Surrogate-model predictions

Compound, Space group, Case, Functional, Pair binding energy (Ba_Hf(-2) + Be_i(+2) → Ba_Hf–Be_i(0)) [eV]
monoclinic HfO2, P21/c, complex of Be at an interstitial site and Ba substituting for Hf at nearest-neighbour separation, ML-HSE06, 1.41